Compound; Symmetry; Theory; Result
I-42d AgGaTe2(101) on Cmc21 K2S3(100), fit 4; -; ML-r²SCAN+rVV10 with HSE06 band edges; E_v(AgGaTe₂) - E_v(K₂S₃) 0.8 eV
Co₂TbB₂; P2₁/c, #14; ML-r2SCAN meta-GGA; formation energy per atom -0.5 eV/atom
NaZnVO4; I-4; ML-r2SCAN meta-GGA; shear modulus μ 16 GPa
MoGa₁₅Zn₈La₁₅; P6₃/mmc, #194; ML-r2SCAN meta-GGA; predicted electronic band gap 0.0 eV